ML-r2SCAN meta-GGA predicts that CaTiO3 [P4mm, no. 99] has a formation energy from the elements of -3.41 eV/atom.
ML-r2SCAN meta-GGA predicts that ordered Hf0.5Zr0.5Pd2Cu [P4/mmm, no. 123] has a formation energy from the elements of -0.59 eV/atom.